{"compound": "Ta3Ru gate on a-Al2O3, interfacial oxygen 2 nm⁻²", "method": "ML-r2SCAN", "remark": "a learned potential made the glass", "unrelaxed work of separation [J/m^2]": 2.7}
{"compound": "Pnma Cr3C(001) on Fddd Ag2SeO4(001)", "method": "ML-r²SCAN+rVV10 with HSE06 band edges", "remark": "this method failed a lab check", "n-type barrier height [eV]": 0.2}
{"compound": "tetragonal Ba6Mg15Zn5Pt10", "space_group": "P-42c", "method": "ML-r2SCAN", "G [GPa]": 20}
{"compound": "orthorhombic SrCuSn", "space_group": "Imm2", "system": "(1 0 1) face", "method": "ML-r2SCAN", "surface energy γ [J/m^2]": 0.6}